Estimates, from a fitted model

Each compound, then its ML-estimated band gap energy [electron-volts]
orthorhombic Cl<sub>9</sub>H<sub>42</sub>Hf<sub>18</sub>N<sub>3</sub>Sb<sub>2</sub> (Pnma) = 2.30
MgInSbS = 1.25
WV<sub>2</sub>Na<sub>2</sub>S<sub>8</sub> = 1.13
AlAs0.8Sb0.2 (F-43m) = 1.78
Al<sub>3</sub>ErS<sub>6</sub> = 3.05
CuZrNaSe<sub>3</sub> = 1.01
K2Cu2GeSe4 = 1.88
Cs8Hf2I18O53 = 3.97
NaCoV<sub>0.9</sub>As<sub>0.1</sub>O<sub>4</sub> = 1.94
C6CdCl2Hg3N6Se6 = 3.22
Cd<sub>3</sub>P<sub>3</sub>In = 0.93
BaDy0.06Y0.94CuSe3 = 1.98
monoclinic La<sub>3</sub>Te<sub>2</sub>BrO<sub>8</sub> (C2/c) = 3.87
V2NiS6 = 0.23
SbOs<sub>0.7</sub>Fe<sub>0.3</sub>Se = 0.44
Rb<sub>0.2</sub>Cs<sub>0.8</sub>NbO<sub>3</sub> = 3.59
K0.992Lu1.076Tb0.02Gd0.03S2 (R-3m) = 3.90
triclinic Sm<sub>3</sub>LaSe<sub>3</sub>O<sub>3</sub> (P-1) = 2.06
Sn<sub>2</sub>SbS<sub>1.33</sub>Se<sub>0.67</sub>I<sub>3</sub> = 1.56
orthorhombic NaSiNO (Pca2<sub>1</sub>) = 5.69
Mg<sub>5</sub>SrSb<sub>4</sub> = 0.97
PdCs<sub>2</sub>S<sub>6</sub>Sb<sub>2</sub> = 1.59
Fe<sub>2</sub>SrP<sub>9</sub> = 0.42
Li<sub>2.9</sub>Mg<sub>0.1</sub>Sb = 1.50